SnGaCuS4 in I-4 by ML-DFT-r2SCAN => static ε_r 10
W2BaO6 in C2/m by ML-r²SCANh => static ε_r 14
Ti3Fe7O15 in Cc by ML-r²SCAN+U and HSE06 => static ε_r 25
Sn3Sb4Se3O20 in C2/c by ML-r²SCANh => static ε_r 17